Surrogate-model predictions

[ML-estimated r2SCAN+rVV10] cubic PtAl(100)/rhombohedral La4Ti3O12(10-14) interface (remark: this method failed a lab check: work of separation): work of separation = 1.23 J/m²
[ML-estimated r2SCAN+rVV10] Rh(001)/TaSi2(0001) (remark: this method has passed no lab check, and failed one on pairs that react): work of separation = 5.5 J/m²
[ML-estimated r2SCAN+rVV10] orthorhombic CrB(010)/stannite-type Cu2CdSnTe4(001) interface (remark: this method failed a lab check: work of separation): work of separation = 2.33 J/m²
[ML-estimated r2SCAN+rVV10] hexagonal Pt2Ge(11-21)/H-phase Ti2AlN(0001) interface: work of separation = 5.05 J/m²
[ML-estimated r2SCAN+rVV10] Ir(001)/Mo2C(110) (remark: this method has passed no lab check, and failed one on pairs that react): work of separation = 5.4 J/m²
[ML-estimated r2SCAN+rVV10] face-centered cubic Rh(110)/face-centered cubic Al(110) interface: work of separation = 5.33 J/m²
[ML-estimated r2SCAN+rVV10] Cu3Au-type HfIr3(110)/orthorhombic BaPd(010) interface: work of separation = 2.23 J/m²
[ML-estimated r2SCAN+rVV10] orthorhombic Na2PtO2(010)/P-AuBr(001) interface: work of separation = 0.54 J/m²
[ML-estimated r2SCAN+rVV10] hexagonal Hf5Si3(0001)/hexagonal Tc(0001) interface: work of separation = 4.56 J/m²
[ML-estimated r2SCAN+rVV10] Im-3m Na(100) on Pm-3m NdB6(111): work of separation = 0.82 J/m²
[ML-estimated r2SCAN+rVV10] cubic LaMg(100)/cubic LaTe(100) interface: work of separation = 1.05 J/m²
[ML-estimated r2SCAN+rVV10] hexagonal Sc2O2S(0001)/rhombohedral NaBiO3(0001) interface: work of separation = 0.59 J/m²
[ML-estimated r2SCAN+rVV10] P-3m1 CaMg2Bi2(0001) on P63/mmc BaAgSb(0001): work of separation = 0.87 J/m²
[ML-estimated r2SCAN+rVV10] rhombohedral Sr2NBr(10-11)/monoclinic Bi2O3(010) interface: work of separation = 0.46 J/m²
[ML-estimated r2SCAN+rVV10] hexagonal VB2(10-12)/tetragonal CoGa3(001) interface: work of separation = 4.14 J/m²
[ML-estimated r2SCAN+rVV10] orthorhombic YSi(111)/orthorhombic Ta5B6(010) interface: work of separation = 3.39 J/m²
[ML-estimated r2SCAN+rVV10] hexagonal NiSb(10-11)/orthorhombic RuSb2(110) interface (remark: this method failed a lab check: work of separation): work of separation = 1.8 J/m²
[ML-estimated r2SCAN+rVV10] L12 ScRh3(100)/cubic Ge(100) interface (remark: this method failed a lab check: work of separation): work of separation = 4.43 J/m²
[ML-estimated r2SCAN+rVV10] γ-Ni(110)/tetragonal ScPO4(100) interface (remark: this method failed a lab check: work of separation): work of separation = 0.95 J/m²
[ML-estimated r2SCAN+rVV10] tetragonal TaO2(110)/cubic Cs2TeBr6(100) interface (remark: this method failed a lab check: work of separation): work of separation = 0.61 J/m²
[ML-estimated r2SCAN+rVV10] tetragonal NbRu(101)/cubic Co2MnSi(111) interface: work of separation = 4.51 J/m²
[ML-estimated r2SCAN+rVV10] P4/nmm HfSiS(001) on R-3 BaSnF6(10-10) (remark: this method failed a lab check: work of separation): work of separation = 0.77 J/m²
[ML-estimated r2SCAN+rVV10] C54 RuAl2(001)/rhombohedral IrF3(01-12) interface: work of separation = 1.9 J/m²
[ML-estimated r2SCAN+rVV10] Im-3m K(110) on R3c BiAlO3(11-20) (remark: this method failed a lab check: work of separation): work of separation = 0.99 J/m²